{"compound": "a-Al0.68Sr0.21Si0.11O1.45", "method": "ML-HSE06", "remark": "a learned potential made the glass", "predicted bandgap with tail states [eV]": 5.15}